Properties predicted by machine learning for real and hypothetical materials:

When BaRa3V2O8(OH)2 (space group R-3m) is calculated with ML-r2SCAN+U, the electron effective mass m* is 4 mₑ.
When Ca2SiO4 (space group Pnma) is calculated with ML-r2SCAN, quasi-harmonic to first order, the α_V/3 at 300 K (r2SCAN) is 8 ppm/K.
We ran ML-DFT (r2SCAN) on the (101̄4) facet of rhombohedral VMnC₂ (space group R3̄m) and found that its r²SCAN adsorption energy of S is -0.9 eV.
We ran ML-hybrid DFT (HSE06) on a-Ta₀.₄₅Sc₀.₃₄Si₀.₂₁O₂.₀₅₅ (remark: a learned potential made the glass) and found that its predicted band gap including tail states is 5.0 eV.
We ran ML-DFT (r2SCAN) on V8Cl7O16F (space group Ima2) (remark: without LO-TO splitting) and found that its highest-frequency Γ mode without LO–TO splitting is 1060 cm⁻¹.
We ran ML-hybrid DFT (HSE06) on monoclinic Ra₃Eu₂H₁₀ (space group C2/m) and found that its electronic part of the relative permittivity (ε_el) is 4.5.
When Sr2Li2Cu4Ni11Sb5 (space group P-3m1) is calculated with ML-DFT (r2SCAN), the ΔE_f is -0.3 eV per atom.
When SrSe (space group Fm-3m) (at 300 K) is calculated with ML-r2SCAN+rVV10, the isotopically pure κ_ph is 17 W/(m·K).
We ran ML-DFT (r2SCAN) on trigonal NbSrLiF₆ (space group P3̄1c) and found that its bulk modulus B_0 is 53 GPa.
When hexagonal Zr₂Hf (space group P6/mmm) is calculated with ML-DFT (r2SCAN), the ΔE_f is 0.0 eV per atom.
When orthorhombic ZnDyCsSe₃ (space group Cmcm) is calculated with ML-GW (G₀W₀@r2SCAN) (remark: 4f levels left out), the predicted band gap E_g is 3.8 eV.
When a vacant Ga site (Va_Ga) in monoclinic GaCdBaS₃ (space group Cm) (at the chemical potential limit most favorable to the defect) is calculated with ML-r2SCAN with HSE06 band edges (remark: further charges may be stable), the defect formation energy with E_F halfway between the VBM and CBM is 1.3 eV.